GaAs/In0.4375Al0.3125Ga0.25As heterojunction (substrate: GaAs(001)) by ML-HSE06 with spin–orbit coupling (remark: this method failed a lab check) -> ΔEc (In0.4375Al0.3125Ga0.25As relative to GaAs) -0.1 eV
Al0.5Ga0.5As0.625P0.375/Al0.75Ga0.25As0.25Sb0.75 heterojunction (substrate: GaSb(110)) by ML-HSE06 with spin–orbit coupling (remark: this method failed a lab check) -> ΔEc (Al0.75Ga0.25As0.25Sb0.75 relative to Al0.5Ga0.5As0.625P0.375) 0.9 eV
In0.4375Ga0.5625As/MgS0.625Te0.375 on In0.25Ga0.75As(001) by ML-HSE06 with spin–orbit coupling (remark: this method failed a lab check) -> ΔEc (MgS0.625Te0.375 relative to In0.4375Ga0.5625As) 1.1 eV
In0.3125Al0.6875As0.1875P0.8125/Si heterojunction (substrate: GaAs(110)) by ML-HSE06 with spin–orbit coupling (remark: this method failed a lab check) -> ΔEc (Si relative to In0.3125Al0.6875As0.1875P0.8125) -0.4 eV
Al0.75Ga0.25As/AlAs heterojunction (substrate: Zn0.4375Mg0.5625S(110)) by ML-HSE06 with spin–orbit coupling (remark: this method failed a lab check) -> ΔEc (AlAs relative to Al0.75Ga0.25As) -0.2 eV
Si0.46875Ge0.5Sn0.03125/Ge heterojunction (substrate: GaAs(001)) by ML-HSE06 with spin–orbit coupling (remark: this method failed a lab check) -> ΔEc (Ge relative to Si0.46875Ge0.5Sn0.03125) 0.2 eV
In0.8125Al0.1875P/GaAs0.3125Sb0.6875 heterojunction (substrate: In0.5Al0.5As0.0625P0.9375(001)) by ML-HSE06 with spin–orbit coupling (remark: this method failed a lab check) -> ΔEc (GaAs0.3125Sb0.6875 relative to In0.8125Al0.1875P) 0.1 eV
In0.5Al0.125Ga0.375As0.6875P0.3125/In0.3125Al0.3125Ga0.375As heterojunction (substrate: In0.375Al0.625As(001)) by ML-HSE06 with spin–orbit coupling (remark: this method failed a lab check) -> ΔEc (In0.3125Al0.3125Ga0.375As relative to In0.5Al0.125Ga0.375As0.6875P0.3125) 0.1 eV
In0.75Al0.25As/In0.3125Al0.6875As heterojunction (substrate: AlP(001)) by ML-HSE06 with spin–orbit coupling (remark: this method failed a lab check) -> ΔEc (In0.3125Al0.6875As relative to In0.75Al0.25As) 0.3 eV
In0.3125Al0.4375Ga0.25N/In0.1875Al0.8125N heterojunction (substrate: GaN(0001)) by ML-HSE06 with spin–orbit coupling (remark: this method failed a lab check) -> ΔEc (In0.1875Al0.8125N relative to In0.3125Al0.4375Ga0.25N) 0.7 eV
In0.125Al0.875N/In0.25Al0.75N heterojunction (substrate: In0.0625Al0.9375N(0001)) by ML-HSE06 with spin–orbit coupling (remark: this method failed a lab check) -> ΔEc (In0.25Al0.75N relative to In0.125Al0.875N) -0.6 eV
In0.4375Ga0.5625As/In0.25Al0.6875Ga0.0625As0.875P0.125 heterojunction (substrate: GaAs(001)) by ML-HSE06 with spin–orbit coupling (remark: this method failed a lab check) -> ΔEc (In0.25Al0.6875Ga0.0625As0.875P0.125 relative to In0.4375Ga0.5625As) 0.6 eV
In0.5Al0.3125Ga0.1875Sb/In0.8125Al0.1875Sb heterojunction (substrate: In0.75Ga0.25Sb(001)) by ML-HSE06 with spin–orbit coupling (remark: this method failed a lab check) -> ΔEc (In0.8125Al0.1875Sb relative to In0.5Al0.3125Ga0.1875Sb) -0.1 eV
Al0.875Ga0.125As/In0.6875Ga0.3125P on InP0.9375Sb0.0625(110) by ML-HSE06 with spin–orbit coupling (remark: this method failed a lab check) -> ΔEc (In0.6875Ga0.3125P relative to Al0.875Ga0.125As) -0.5 eV
CdTe/Cd0.25Mg0.75Te heterojunction (substrate: CdTe(110)) by ML-HSE06 with spin–orbit coupling (remark: this method failed a lab check) -> ΔEc (Cd0.25Mg0.75Te relative to CdTe) 0.6 eV
In0.1875Ga0.8125Sb/In0.9375Al0.0625As0.5625P0.4375 heterojunction (substrate: InAs0.8125Sb0.1875(001)) by ML-HSE06 with spin–orbit coupling (remark: this method failed a lab check) -> ΔEc (In0.9375Al0.0625As0.5625P0.4375 relative to In0.1875Ga0.8125Sb) -0.5 eV